Na2CdTeS (space group P3m1, no. 156), evaluated at temperature T = 300 K; ML-r2SCAN+rVV10; median phonon MFP for thermal transport: 11.0 nm
Sc7Zn (space group Fm-3m, no. 225); ML-r2SCAN; optical absorption per unit volume of a small spherical particle in water between 400 and 700 nm: 26.1 μm²/μm³
Fe5CoAl2 (space group Pbam); ML-PBEsol; magnetic polarization J: 1.499 T
SbBi2CrO2Se2 (space group P2_1, no. 4); ML-r2SCAN shifted to the HSE06 gap+SOC; refractive index at 589 nm for light polarized along c: 3.81
CaSeO4 (space group I41/a); ML-r2SCAN; average acoustic velocity: 3.65 km/s
Ta4VW3 (space group Pmmm, no. 47); ML-r2SCAN; real part of the dielectric function at 633 nm: -1.8
Ba7Y11SiGe17 (space group F-43m, no. 216); ML-r2SCAN; V/N: 27.2 Å³ per atom
Y3Ni4Sn4 (space group Immm, no. 71); ML-r2SCAN; real part of the dielectric function at 633 nm: 0.6